# ML estimates for real and hypothetical materials (not calculations)

[ML-r2SCAN+rVV10] rhombohedral aluminum fluoride (0001) covered by L12 ScRh3 (100), lattice match 2 (remark: this method failed a lab check): work of separation = 1.28 J/m²
[ML-r2SCAN with HSE06's shift] amorphous Ba78Zr22 oxide (remark: a learned potential made the glass; this method failed a lab check): predicted Tauc gap = 4.19 eV
[ML-r2SCAN+rVV10 with HSE06 band edges] orthorhombic nickel monosilicide (001)/orthorhombic zinc orthostannate (001) [spinel (100)] Schottky contact (remark: this method failed a lab check): electron barrier = -0.04 eV
[ML-HSE06 with spin–orbit coupling] In0.5Ga0.5Sb/MgS0.5625Te0.4375 on GaSb(001) (remark: this method failed a lab check): hole barrier from the first layer into the second = 1.80 eV
[ML-r2SCAN] PO2Cl (Cc): electronic permittivity by r2SCAN = 2.41
[ML-r2SCAN] TiSn2O6 (I41/acd): shear modulus = 93 GPa
[ML-r2SCAN] double perovskite NaLa2OsO6, T = 300 K: isotopically pure lattice thermal conductivity = 3.15 W/(m K)
[ML-RPBE] (001)-oriented TaMoV surface (P4/nmm): adsorption energy of OH by RPBE = -1.56 eV